Task: estimate the ML-r2SCAN+rVV10 result for a neutral Cl vacancy in InCl (space group Fm-3m) (Cl-rich).
Answer: formation energy 3.2 eV

Task: estimate the ML-r²SCAN result for ScMg2Cu8 (space group No. 12).
Answer: formation energy -0.1 eV per atom